Output of a DFT surrogate for materials that may not exist (not first-principles results).

According to ML-r2SCAN+rVV10 with HSE06 band edges, CuAu(101) on PbWO4(001) (scheelite structure) has a ΦBn of 1.5 eV.
At the ML-DFT-r2SCAN level, Cd9Be3Ti2Si2O20 [P21/c, #14] shows a formation enthalpy of -2.2 eV/atom.
At the ML-DFT-r2SCAN level, GaBe2GeSiN5(101) surface [C222, #21] shows an ionisation energy of 6.0 eV.
According to ML-r2SCAN with HSE06 band edges, the V3Si/GaN(10-10) interface (remark: this method failed a lab check) has a ΦBn of 0.8 eV.
At the ML-DFT-r2SCAN level, the (13-4) surface of Rb2Cu2ThS4 [C2/m] shows a surface formation energy of 0.4 J m-2.
According to ML-r2SCAN+rVV10, a film of antifluorite Ir2P(100) on monoclinic BiO2(111) (remark: this method failed a lab check) has a work of separation of 3.2 J m-2.
According to ML-DFT-r2SCAN, W2TaZr(311) surface [P4/mmm, #123] has a work function of 3.8 eV.
According to ML-r2SCAN with HSE06 band edges, Al on H's site in C9H8N3O5SV [P21/m] (remark: further charges may be stable) has a trap level Et − Ev (+1/0) of 1.3 eV.
At the ML-PBE0 level, Pt2Dy2S7 [Fd-3m, #227] shows a low-frequency dielectric constant of 15.
According to ML-DFT-r2SCAN, Fe50Co4B46 glass (remark: a learned potential made the glass) has a mass density ρm of 6.8 g/cc.
According to ML-DFT-PBEsol, the (100) surface of RhGe (rhodium germanide) [P213, #198] has a work function of 4.6 eV.
At the ML-r2SCAN+rVV10 level, (Y2O3)0.37(SiO2)0.519(Li2O)0.111 glass (remark: a learned potential made the glass) shows a Young's modulus of 96 GPa.
At the ML-r2SCAN+rVV10 level, La(111) on Al-ended V2AlC(0001) (211 MAX structure) (remark: this method failed a lab check) shows a work of separation of 2.4 J m-2.
At the ML-r2SCAN+rVV10 level, (La2O3)0.471(SiO2)0.265(CaO)0.265 glass (remark: a learned potential made the glass) shows a mass density ρm of 5.3 g/cc.
At the ML-r2SCAN with HSE06 band edges level, Ba-site K (K_Ba) in benitoite-type BaSi4O9 (remark: further charges may be stable) shows an acceptor ionization energy (0/-1) of 1.3 eV.
According to ML-HSE06 on a learned potential's paths, In_i diffusion in InLaAs2 [I-42d, #122] (ion charge: 3, path: the easiest) has a barrier height for migration of 0.5 eV.
According to ML-r2SCAN+rVV10, InKO2 [Pmmn, #59] has an estimated energy gap of 2.8 eV.
At the ML-r2SCAN+rVV10 level, Si0.87B0.07Zn0.06O1.054N0.567 glass (remark: a learned potential made the glass) shows a ΔEf of -2.1 eV/atom.
According to ML-r2SCANh, Zn3SrTe4 [I-42m, #121] has a low-frequency dielectric constant of 12.
At the ML-DFT-r2SCAN level, RbTa3O8 [P21/m] shows a formation enthalpy of -3.0 eV/atom.
According to ML-DFT-r2SCAN, Zr5Dy [Cmmm, #65] has a modulus of rigidity (G) of 39 GPa.
At the ML-DFT-r2SCAN level, Rh2K3O6(0001) surface [R-3, #148] shows a work function of 2.5 eV.
According to ML-DD-RSH-CAM with spin-orbit coupling, ScGa7Nb8O32 [Cm] has an estimated energy gap of 6.5 eV.
According to ML-r2SCAN with HSE06 band edges, O-site N (N_O) in Zn2As2O7 (zinc pyroarsenate) [C2/c, #15] (remark: further charges may be stable) has a trap level Et − Ev (+1/0) of 1.0 eV.
According to ML-HSE06+SOC, Al0.125Ga0.875As/In0.6875Al0.3125P on AlP(001) (remark: this method failed a lab check) has an Ec(second layer) - Ec(first layer) of -0.2 eV.
At the ML-r2SCAN+rVV10 level, the tugarinovite-type MoO2(−101)–Mo(110) interface (remark: this method failed a lab check) shows a work of separation of 3.1 J m-2.
According to ML-DFT-r2SCAN, Cd2ZnBr6 [P21/c] has a formation enthalpy of -1.0 eV/atom.
According to ML-DFT-r2SCAN, Mg2YGeN(112) surface [P4/mmm, #123] has a surface formation energy of 1.2 J m-2.
According to ML-r2SCAN on a learned potential's paths, vacancy-mediated Sb self-diffusion in RhSbS3 [Pnma, #62] (ion charge: 2, path: the easiest) has a barrier height for migration of 1.5 eV.
At the ML-DFT-HSE06 level, LaSrO2F [P4/mmm, #123] shows a high-frequency dielectric constant of 3.0.
According to ML-DFT-HSE06, NaLaRuO4 [Cmc21] has a formation enthalpy of -2.1 eV/atom.
At the ML-r2SCAN, quasi-harmonic to first order level, Pd4Si [I4/m, #87] shows a r2SCAN-calculated average linear thermal expansivity at room temperature of 13 ppm/°C.